Learned estimates of DFT results for possibly hypothetical materials (not calculations):

Crystal  Theory  Remark  Density [g/cm³]
titanium oxynitride glass (N/(N+O) = 0.42)  ML-r2SCAN+rVV10  a learned potential made the glass  4.2
amorphous Si65La24In11 oxide  ML-r2SCAN+rVV10  a learned potential made the glass  3.9
Sn₀.₈₁Ge₀.₁₂B₀.₀₇O₁.₉₆ glass  ML-r2SCAN+rVV10  a learned potential made the glass  6.1
amorphous Ir57Sc43 oxide  ML-r2SCAN+rVV10  a learned potential made the glass  6.9
amorphous N70Al12Ge10Y8 oxide  ML-r2SCAN+rVV10  a learned potential made the glass  3.5
glassy Fe₀.₇₆Zn₀.₁P₀.₀₉Ni₀.₀₅  ML-r2SCAN  a learned potential made the glass  7.5
amorphous Fe96Al4 oxynitride with 50% N  ML-r2SCAN+rVV10  a learned potential made the glass  5.3
B₀.₄₉Zr₀.₄₄Nb₀.₀₇ glass  ML-r2SCAN  a learned potential made the glass  6.1
amorphous Hf49Ti45Si6 oxide  ML-r2SCAN+rVV10  a learned potential made the glass  6.6
S₀.₈₁As₀.₁₄Te₀.₀₅ glass  ML-r2SCAN+rVV10  a learned potential made the glass  2.6
Hf₀.₇₄Si₀.₁₄Sr₀.₁₂O₁.₈₈ glass  ML-r2SCAN+rVV10  a learned potential made the glass  7.8
Si₀.₅₅La₀.₄₂Zr₀.₀₃O₁.₇₉ glass  ML-r2SCAN+rVV10  a learned potential made the glass  4.4
Ti₀.₉₂Te₀.₀₈Ox glass  ML-r2SCAN+rVV10  a learned potential made the glass  4.1
glassy Fe₀.₇₈Ir₀.₁₆In₀.₀₆  ML-r2SCAN  a learned potential made the glass  9.9
amorphous In45Ni36Pt15Sb4 oxide  ML-r2SCAN+rVV10  a learned potential made the glass  7.0
Se₀.₅₅Te₀.₃As₀.₁₅ glass  ML-r2SCAN+rVV10  a learned potential made the glass  4.9
S₀.₅₄Ge₀.₂₄Sb₀.₂₂ glass  ML-r2SCAN+rVV10  a learned potential made the glass  3.8
glassy Cu₀.₆₇Hf₀.₂Ge₀.₁₃  ML-r2SCAN  a learned potential made the glass  10.3
amorphous Sb83Sn17 oxide  ML-r2SCAN+rVV10  a learned potential made the glass  5.8
Hf₀.₆₉Nb₀.₂₇La₀.₀₄O₂.₁₁ glass  ML-r2SCAN+rVV10  a learned potential made the glass  7.9
Nb₀.₅Ta₀.₂₇Ti₀.₂₃O₂.₃₉ glass  ML-r2SCAN+rVV10  a learned potential made the glass  5.1
Si₀.₄₅Ge₀.₃₅B₀.₁₁P₀.₀₉O₁.₉₉ glass  ML-r2SCAN+rVV10  a learned potential made the glass  2.8
amorphous Bi0.7Ti0.21Nb0.09Ox  ML-r2SCAN+rVV10  a learned potential made the glass  7.5
amorphous Hf59La41 oxynitride with 39% N  ML-r2SCAN+rVV10  a learned potential made the glass  8.2
P₀.₈₂B₀.₁Si₀.₀₈ glass  ML-r2SCAN  a learned potential made the glass  3.1
Al₀.₅Hf₀.₃₂Si₀.₁₈O₁.₇₅ glass  ML-r2SCAN+rVV10  a learned potential made the glass  5.3
Si₀.₄₄Zn₀.₃Ge₀.₁₄La₀.₁₂O₁.₆₄ glass  ML-r2SCAN+rVV10  a learned potential made the glass  4.0
silicon magnesium boron oxynitride glass (Mg/(Si+Mg+B) = 0.24, B/(Si+Mg+B) = 0.23, N/(N+O) = 0.49)  ML-r2SCAN+rVV10  a learned potential made the glass  2.7
amorphous Ta75B18Hf7 oxide  ML-r2SCAN+rVV10  a learned potential made the glass  6.9
silicon aluminum hafnium oxynitride glass (Al/(Si+Al+Hf) = 0.32, Hf/(Si+Al+Hf) = 0.26, N/(N+O) = 0.5)  ML-r2SCAN+rVV10  a learned potential made the glass  5.1
hafnium aluminum boron zirconium oxynitride glass (Al/(Hf+Al+B+Zr) = 0.18, B/(Hf+Al+B+Zr) = 0.13, Zr/(Hf+Al+B+Zr) = 0.06, N/(N+O) = 0.16)  ML-r2SCAN+rVV10  a learned potential made the glass  7.7
silicon zirconium titanium oxynitride glass (Zr/(Si+Zr+Ti) = 0.17, Ti/(Si+Zr+Ti) = 0.11, N/(N+O) = 0.59)  ML-r2SCAN+rVV10  a learned potential made the glass  3.5